According to ML-r²SCAN, Ag2SiO3 in Cmc21 (at 300 K) has a lattice thermal conductivity (c) of 1.59 W/(m K).

At the ML-r2SCAN+rVV10 with HSE06 band edges level, Sn on In's site in Ag2InAlSe4 in I-4 (in the growth that favours it most) (remark: further charges may be stable) shows a formation energy with Fermi level at valence band top (charge +1) of -0.39 eV.

At the ML-r2SCANh level, Sc2(SO3)2(SO4) in P21/c, No. 14 shows a predicted band gap with spin-orbit coupling of 5.16 eV.

At the ML-r²SCAN level, intermetallic Zr6NbPd2 in P-62m, No. 189 shows an interband ε2 (3 eV) of 14.4.

According to ML-r²SCAN, intermetallic CoSn4 in Ccce, No. 68 has an interband ε2 (3 eV) of 23.5.

According to ML-r²SCAN, intermetallic CeCo4Ga6 in I-42m, No. 121 has an interband ε2 (1.5 eV) of 28.6.

According to ML-r2SCAN+rVV10, cadmium aluminum selenide in I-4, No. 82 has a vibrational free energy (50 K) of 34.1 meV/atom.

At the ML-r2SCAN+rVV10 level, strontium gallium tin antimonide (SrGa2SnSb) in P21/m, No. 11 shows an interband ε2 (1 eV) of 18.8.